Properties predicted by machine learning

We ran ML-DFT-r2SCAN on ordered In0.25Ga0.75Sb in #217 and found that its hole effective mass mp* is 0.307 m₀.
When the (10-1) surface of CaSc12USi5 in Pc is calculated with an ML model of the study of adsorption in HSE06+D4 (starting from r²SCAN's structures), the adsorption energy E_ads of CO calculated using HSE06 with the D4 dispersion correction is -3.56 eV.
When FeO3S in #148 is calculated with ML-HSE06, on the structure from r²SCAN+U, the electronic contribution to the dielectric constant is 3.24.
We ran ML-r²SCAN+rVV10 on In3S2Te2 in #12 and found that its bulk modulus B is 45.2 GPa.
We ran ML-DFT-r2SCAN on a-Si0.5Mg0.22Al0.19Zr0.09O0.757N0.619 (remark: a learned potential made the glass) and found that its static relative permittivity εr is 9.7.
We ran ML-DFT-r2SCAN on amorphous Zr53Bi26Si16Zn5 oxynitride with 45% N (remark: a learned potential made the glass) and found that its static relative permittivity εr is 25.3.
When a-HfYLaON (28.3 at.% Hf, 5 at.% Y, 5 at.% La, 42 at.% O and 19.7 at.% N) is calculated with ML-r²SCAN+rVV10 (remark: a learned potential made the glass), the mass density ρm is 8.69 g/cm3.
We ran ML-BEEF-vdW, on RPBE's structures on the (001) surface plane of KSnTe2 in #62 and found that its ΔE_ads of N* (DFT, BEEF-vdW) is 1.86 eV.
When AlCu3GaNi3Ti12 in #194 is calculated with ML-DFT-r2SCAN, the formation energy is -0.26 eV per atom.
When N at the S position (NS) in AlLa3S7Zn in #173 (in the growth limit that most favours this defect) is calculated with ML-r²SCAN with HSE06 band edges (remark: further charges may be stable), the E_form (EF at midgap) is 2.25 eV.
We ran ML-DFT-r2SCAN on TaB on a β-Ga2O3(010) substrate and found that its specific interface energy γi is 2.15 J/m^2.
We ran an ML model of the study of adsorption in HSE06+D4 (starting from r²SCAN's structures) on the (105) surface of GdYB3N5 in Immm and found that its HSE06+D4 adsorption energy of hydrogen is -0.21 eV.
We ran ML-DFT-r2SCAN on AgBa2NRu in #123 and found that its bulk modulus B is 61 GPa.
When Pt6Sn2Ge in C2/m is calculated with ML-DFT-r2SCAN, the formation energy is -0.39 eV per atom.
We ran ML-DFT-r2SCAN on a crystalline Ni3AuC4/amorphous ZrO2 gate stack (remark: a learned potential made the glass; this method failed a lab check) and found that its gate electrode EWF is 4.33 eV.
When LiS2V in #122 is calculated with ML-DFT-r2SCAN, the formation energy is -1.25 eV per atom.
When a-Se-Ga-S (20 at.% Ga and 12 at.% S, balance Se) is calculated with ML-r²SCAN+D3 (remark: a learned potential made the glass), the formation energy per atom (ΔEf) is -0.22 eV per atom.
When LiSe2Tb in #9 is calculated with ML-DFT-r2SCAN, the electronic contribution to the dielectric constant is 6.20.
When Co2Ge3Y3 in #63 is calculated with ML-DFT-r2SCAN, the formation energy is -0.72 eV per atom.
When a neutral Si vacancy (VSi) in Ir2Pd2Si in #217 (under silicon-rich conditions) is calculated with ML-DFT-r2SCAN, the formation enthalpy is 3.66 eV.
We ran ML-r²SCAN+rVV10 on amorphous aluminum silicon hafnium oxide (Si/(Al+Si+Hf) = 0.31, Hf/(Al+Si+Hf) = 0.29) (remark: a learned potential made the glass) and found that its Young's modulus of elasticity is 114 GPa.
When amorphous hafnium lanthanum yttrium oxide (La/(Hf+La+Y) = 0.29, Y/(Hf+La+Y) = 0.13) is calculated with ML-DFT-r2SCAN (remark: a learned potential made the glass), the static relative permittivity εr is 20.9.
When amorphous hafnium tantalum oxide (Hf0.84Ta0.16O2.08) is calculated with ML-r²SCAN+rVV10 (remark: a learned potential made the glass), the mass density ρm is 9.30 g/cm3.
We ran ML-r²SCAN, quasi-harmonic to first order on Mg2Sn2Zn in #72 and found that its r2SCAN-calculated average linear thermal expansivity at T = 300 K is 19.8 10⁻⁶/K.
When a neutral Ge vacancy in Y2TiPt4Ge3 in P-4m2 (Ge-rich) is calculated with ML-DFT-r2SCAN, the formation enthalpy is 1.85 eV.
We ran ML-r²SCAN, quasi-harmonic to first order on Al20Au3Ba4 in #223 and found that its r2SCAN-calculated average linear thermal expansivity at T = 300 K is 13.2 10⁻⁶/K.
We ran ML-DFT-HSE06 on the (0001) surface of Rb2K2HgP2 in R-3m (from the bulk band edges) and found that its ionization energy is 2.39 eV.
When a monoclinic As2Se3(010)/monoclinic TaON(11-1) junction is calculated with ML-r²SCAN+rVV10 with HSE06 band edges, the valence band offset of As2Se3 with respect to TaON is 1.26 eV.
We ran ML-DFT-r2SCAN on Hf2MnN5Ta in #4 and found that its electron effective mass m* is 1.08 m₀.
When the (041) surface plane of HgRa4Sb in #65 is calculated with ML-DFT-r2SCAN, the surface energy σ is 0.30 J/m^2.
When CrNd3S7Zn in #173 (calculated at 300 K) is calculated with ML-DFT-r2SCAN, the κL (isotopically pure) is 1.92 W m-1 K-1.
When amorphous Ge27Si27S39Se7 is calculated with ML-DFT-HSE06 (remark: a learned potential made the glass), the estimated E_gap (excl. tail states) is 2.19 eV.